Estimated by a model fitted to DFT

ML-predicted hybrid DFT (HSE06) gives substitutional Ba on the Hf site next to interstitial Hf in baddeleyite-type HfO2 (remark: shallow levels aren't counted) a transition level ε(1-/0) measured down from the CBM of 0.72 eV. estimated hybrid DFT (HSE06) predicts that Ge on a lattice site next to Mn at an interstitial site in Si-I has a binding energy Eb (positive means attraction) for (Ge_Si-Mn_i)[1+] from Ge_Si[0] + Mn_i[1+] of 0.05 eV. surrogate hybrid DFT (HSE06) gives Al on Si's site next to interstitial N in alpha-quartz SiO2 in P3221 (remark: shallow levels aren't counted) a transition level ε(0/1+) measured from the VBM of 1.82 eV. ML-hybrid DFT (HSE06) gives substitutional Ba on the Al site next to substitutional F on the O site in alpha-Al2O3 (remark: shallow levels aren't counted) a transition level ε(2-/0) measured from the VBM of 7.49 eV. estimated hybrid DFT (HSE06) predicts that B on Ga's site next to Na on Ga's site in wurtzite GaN in P63mc has a binding energy Eb (positive means attraction) for neutral pair from neutral constituents of 0.88 eV. ML-predicted DFT (r2SCAN) predicts that vacancy-assisted diffusion of substitutional N on C sites in SiC in P63mc (4H, triply positive) has a migration barrier of 4.48 eV.